Approximate values: calculated results with some random noise added.

We report the approximate r2SCAN+rVV10 with HSE06 band edges conduction-band edge of MgAl2S4 above that of WS2 for MgAl2S4/WS2 bilayer as about 1.0 eV.
For GaS/WTe2 bilayer, the approximate r2SCAN+rVV10 with HSE06 band edges conduction-band edge of GaS above that of WTe2 is about 0.13 eV.
The approximate r2SCAN+rVV10 with HSE06 band edges data give the conduction-band edge of PtTe2 above that of Mo0.75W0.25Se2 for PtTe2/Mo0.75W0.25Se2 bilayer as 0.12 eV.
When Mo0.25W0.75Se2 on WSSe is treated with approximate r2SCAN+rVV10 with HSE06 band edges, the conduction-band edge of Mo0.25W0.75Se2 above that of WSSe is about 0.40 eV.
Applied to PtSe2/InSe bilayer, approximate r2SCAN+rVV10 with HSE06 band edges gives the conduction-band edge of PtSe2 above that of InSe as about -0.1 eV.
The value we adopt for the approximate r2SCAN+rVV10 with HSE06 band edges conduction-band edge of CaFI above that of MoTe2 of CaFI on MoTe2 is 2.29 eV.
